# Approximate values from a learned model for real and hypothetical materials (not simulated directly)

an ML model of the study of adsorption in HSE06 (starting from r²SCAN's structures) gives a (110)-oriented LuPd4Zn3 surface [Im-3m, #229] an energy of adsorption of OH from the Heyd–Scuseria–Ernzerhof (HSE06) functional of -1.02 eV.